Crystal & Space group & System & Method & Remark & Result \\
\hline
MgAl₂O₄(100) with a CaCl₂(010) overlayer & - & - & ML-r²SCAN+rVV10 with HSE06 band edges & - & valence band discontinuity ΔEv (positive if higher in CaCl₂) 0.73 eV \\
BaAuAl & P4/nmm & - & ML-DFT-r2SCAN & - & Drude plasma frequency 3.94 eV \\
Ca₂Si₃Te₈RuAu₄ & P2₁/m & 300 K & ML-r²SCAN+rVV10 & - & lattice thermal conductivity κ_pure of isotopically pure material 0.40 W/(m·K) \\
β-Ga₁.₇₅In₀.₂₅O₃–β-Ga₀.₇₅Al₁.₂₅O₃ heterointerface grown on β-AlIn₀.₅Ga₀.₅O₃(2̄01) & - & - & an ML model of a dielectric-dependent hybrid + SOC & this method failed a lab check & conduction band discontinuity ΔEc (positive if higher in β-Al₁.₂₅Ga₀.₇₅O₃) 0.99 eV \\
In(101)/SrMoO₄(001) (scheelite type) interface & - & - & ML-r²SCAN+rVV10 & this method failed a lab check & ideal work of separation 0.37 J m-2 \\
Si–Si₀.₃₁₂₅Ge₀.₆₅₆₂₅Sn₀.₀₃₁₂₅ heterointerface grown on Ge(001) & - & - & ML-HSE06 + SOC & this method failed a lab check & conduction band discontinuity ΔEc (positive if higher in Si₀.₃₁₂₅Ge₀.₆₅₆₂₅Sn₀.₀₃₁₂₅) 0.68 eV \\
Fddd Sc2S3(001) on R-3c MgCO3(10-14) & - & - & ML-r²SCAN+rVV10 with HSE06 band edges & - & valence band discontinuity ΔEv (positive if higher in Sc₂S₃) 3.10 eV \\
crystalline IrTl/a-HfO₂ interface & - & - & ML-DFT-r2SCAN & a learned potential made the glass & work of separation with slabs frozen at the interface geometry 0.63 J m-2 \\
Cu₂Ge & Pnma & - & ML-DFT-r2SCAN & - & Drude plasma frequency 6.52 eV \\
Ba₂₀ZnSnIr₃N₄ & P2₁/m & - & ML-r²SCAN+rVV10 & - & shear modulus G 6.9 GPa \\
β-Al0.5Ga1.5O3/β-AlIn0.5Ga0.5O3 on β-Al0.75Ga1.25O3(001) & - & - & an ML model of a dielectric-dependent hybrid + SOC & this method failed a lab check & valence band discontinuity ΔEv (positive if higher in β-Al₀.₅Ga₁.₅O₃) -0.13 eV \\
BaIF & P4/nmm & - & ML-DFT-HSE06 & - & predicted band gap 5.06 eV \\